Compound & Symmetry & System & Method & Remark & Result \\
\hline
amorphous zirconium hafnium oxynitride (Zr$_{0.59}$Hf$_{0.41}$O$_{0.839}$N$_{0.774}$) & - & - & ML-r²SCAN+rVV10 & a learned potential made the glass & density (d) 7.42 g/cm^3 \\
CdMg$_5$O$_6$ & C2/m & Li incorporated on the Mg sublattice, at the defect's most favorable μ limit & ML-r²SCAN with HSE06 band edges & further charges may be stable & defect formation energy with E$_F$ halfway between the VBM and CBM -0.47 eV \\
PdBrCl & P21/c & at 300 K & ML-r²SCAN+rVV10 & - & lattice contribution to thermal conductivity in the isotopically pure limit 2.65 W/(m·K) \\
CsTiO$_5$P & Pna2$_1$ & - & ML-r²SCAN & - & estimated band gap E$_g$ 3.64 eV \\
Re(0001)/1L WSe$_2$ & - & - & ML-r²SCAN+rVV10 with HSE06 band edges & this method failed a lab check & Schottky barrier Φ$_n$ 0.68 eV \\
LaScTeO6 & P312 & - & ML-r²SCAN & - & hole effective mass 4.5 m_0 \\
Cd$_{0.625}$Mg$_{0.375}$Se$_{0.875}$Te$_{0.125}$–In$_{0.125}$Al$_{0.8125}$Ga$_{0.0625}$As$_{0.5}$Sb$_{0.5}$ heterointerface (substrate: InP(001)) & - & - & ML-HSE06+SOC & this method failed a lab check & conduction band offset ΔE$_c$ (positive if lower in the first layer) 0.79 eV \\
NdP$_3$O$_9$ & C222$_1$ & - & ML-r²SCAN+rVV10 & - & ΔH$_f$ -2.73 eV atom⁻¹ \\
fcc Ag & - & isolated S impurity & ML-r²SCAN & - & heat of solution ΔH$_{sol}$ from the pure element 0.40 eV \\
amorphous Te$_{0.47}$Si$_{0.33}$Se$_{0.2}$ & - & - & ML-r²SCAN+rVV10 & a learned potential made the glass & density (d) 4.04 g/cm^3 \\
Cd$_3$Cs$_4$F$_{10}$ & I4/mmm & - & ML-HSE06 & - & estimated band gap E$_g$ 5.72 eV \\
amorphous Sb10Ta30Se60 & - & - & ML-r²SCAN+rVV10 & a learned potential made the glass & formation energy relative to the pure elements -0.70 eV atom⁻¹ \\
Sr4CaAl2ZnAs6 & C2/m & - & ML-r²SCAN+rVV10 & - & shear modulus μ 31.7 GPa \\
CrScCa$_2$O$_5$ & Pmc2$_1$ & - & ML-r²SCAN+U & - & shear modulus μ 81 GPa \\
Ga$_3$PdBa$_3$ & Cmcm & - & ML-r²SCAN & - & bulk modulus B 31.7 GPa \\
AlGaSb (Al fraction 0.0625)–AlSb heterointerface (substrate: InAs(001)) & - & - & ML-HSE06+SOC & this method failed a lab check & conduction band offset ΔE$_c$ (positive if lower in the first layer) 0.35 eV \\
VGd$_2$O$_5$ & Pnma & - & ML-r²SCAN+rVV10 & - & ΔH$_f$ -3.45 eV atom⁻¹ \\
PtPdAl$_2$Ca$_3$ & Cmmm & - & ML-r²SCAN & - & ω$_p$ 3.68 eV \\
Ta$_2$Se/1L Sb$_2$Te$_3$ & - & - & ML-r²SCAN+rVV10 with HSE06 band edges & this method failed a lab check & Schottky barrier Φ$_n$ -0.25 eV \\
ZnNi2Si2 & I4/mmm & - & ML-r²SCAN & - & bulk resistivity at room temperature 13.3 micro-ohm cm \\
amorphous Y$_{0.88}$Hf$_{0.12}$O$_x$ & - & - & ML-r²SCAN+rVV10 & a learned potential made the glass & formation energy relative to the pure elements -3.77 eV atom⁻¹ \\
GaPt$_2$Pd$_4$ & P1 & - & ML-r²SCAN & - & shear modulus μ 50 GPa \\
a-Ti–Ta–Zr–O (17.4 at.% Ti, 10.7 at.% Ta, 3.5 at.% Zr and 68.5 at.% O) & - & - & ML-r²SCAN+rVV10 & a learned potential made the glass & elastic modulus 110 GPa \\
Y3O3(BO3) & Cmc21 & - & ML-r²SCAN & - & electron effective mass 1.33 m_0 \\
CoHPO4·H2O & R-3 & - & ML-HSE06 & - & estimated band gap E$_g$ 4.86 eV \\
Hf$_3$Nb$_2$Si$_4$ & Pnma & - & ML-r²SCAN & - & bulk modulus B 173 GPa \\
AlRh$_4$FeSc$_2$B$_2$ & P4/mbm & - & ML-r²SCAN & - & shear modulus μ 108 GPa \\
MgScF6 & Fm-3m & - & ML-r²SCAN & without LO-TO splitting & top zone-centre optical mode 564 cm-1 \\
Ir$_6$Ga$_8$Mg$_9$Na$_9$(001) surface & P$\bar{4}$2m & - & an ML model of the study of adsorption in HSE06+D4 (starting from r²SCAN's structures) & - & HSE06+D4 adsorption energy of fluorine -1.63 eV \\
Ir(110)/1L WS$_2$ & - & - & ML-r²SCAN+rVV10 & - & W$_{ad}$ (unrelaxed) 1.76 J/m² \\
C6H2F3OCs & C2/c & - & ML-HSE06 & - & estimated band gap E$_g$ 4.41 eV \\
NaVO$_5$Te & P2$_1$2$_1$2$_1$ & T = 300 K & ML-r²SCAN & - & lattice contribution to thermal conductivity in the isotopically pure limit 1.25 W/(m·K) \\